Rough figures, taken from calculations and perturbed at random

Calculations on Cu in interstitial configuration carrying total charge +1 in ZrO2 (monoclinic) with approximate r2SCAN yield a migration barrier (within the (1 0 0) plane) of 1.45 eV.

With approximate HSE06, we obtain for a nearest-neighbor pair of S substituting for O and Fe at a Ga site in β-Ga2O3 (remark: Fe_Ga–S_O(+6) may not be converged; Fe_Ga–S_O(+5) may not be converged; the host may rearrange around Fe_Ga–S_O(+5); the host may rearrange around Fe_Ga–S_O(+6)) a position of the +6/+5 level above the VBM of 0.73 eV.

With approximate HSE06, we obtain for Zr atom at an interstitial site in the +4 charge state in α-Al2O3 (remark: 2 of the search's elastic bands or relaxations gave no result, which could hide a lower path) a migration barrier (in all three dimensions) of 4.08 eV.

With approximate HSE06, we obtain for a nearest-neighbor pair of a Zr atom occupying a Hf site and Mg in place of one Hf atom in polar orthorhombic HfO2 (remark: the host may rearrange around Mg_Hf–Zr_Hf(+1)) a transition level above valence band (+1/0) of 0.72 eV.

Calculations on P substituting for Si next to P replacing a Si atom in 4H-SiC with approximate HSE06 yield a charge-conserving binding energy for P_Si(+1) + P_Si(+1) + e⁻ → P_Si–P_Si(+1) of -0.3 eV.

Calculations on the Ti_Al-Zr_Al pair in wurtzite AlN with approximate HSE06 yield a binding energy (positive if they attract) (Fermi level at the conduction band's bottom) of 0.88 eV.

With approximate HSE06, we obtain for a complex of a vacancy on the Si site and an O interstitial in silicon a depth of the 0/-1 level below the CBM of 0.53 eV.